Machine-learning estimates, not calculations

Crystal  Space group  System  Theory  Remark  Result
α-Al2O3  -  C on O's site next to Fe on Al's site  ML-HSE06  -  binding energy evaluated at mid-gap 1.28 eV
ZrO2  P21/c  zinc migration by the vacancy mechanism, monoclinic, on Zr's site, paired with a vacancy of Zr, charge -6  ML-HSE06  -  energy barrier for diffusion (excluding formation) 2.09 eV
AlN  -  He on interstitial sites with charge +2, wurtzite  ML-predicted r2SCAN  -  activation energy for migration 1.58 eV
BN  F-43m  Re on the B site paired with Sb in place of one B atom  ML-HSE06  shallow levels aren't counted  E_C − ε(+2/+1) 2.66 eV
2H-WSe2  P63/mmc  Ti substituting for W paired with Si substituting for W at nearest-neighbour distance  estimated HSE06  -  binding energy (attraction positive) for Si_W(0) + Ti_W(0) → Si_W–Ti_W(0) 0.13 eV
wurtzite ZnO  -  aluminum replacing a zinc atom next to a S_O substitution  ML-HSE06  -  energy released by the reaction Al_Zn(+1) + S_O(0) → Al_Zn–S_O(+1) -0.33 eV
silicon  -  vacancy on the Si sublattice next to C at an interstitial site  ML-estimated HSE06  shallow levels aren't counted  transition level above valence band (0/-1) 0.93 eV
InP  F-43m  mobile interstitial Cr with charge 0, zinc-blende  estimated r2SCAN  -  long-range migration barrier 0.75 eV
diamond-cubic Ge  Fd-3m  V_Ge-N_i complex  surrogate HSE06  -  binding energy for all-neutral constituents 2.3 eV
LiTaO3  R3c  Co_i [+2], rhombohedral  ML-estimated r2SCAN  -  rate-limiting migration barrier 1.43 eV
α-quartz SiO2  -  F atom at an interstitial site next to interstitial Na  ML-predicted HSE06  -  binding energy (positive if they attract) (between neutral defects) 6.76 eV
rhombohedral LaAlO3  -  As_La-Si_La pair  ML-HSE06  -  binding energy (positive if they attract) (As_La(-2) + Si_La(-1) → As_La–Si_La(-3)) 1.25 eV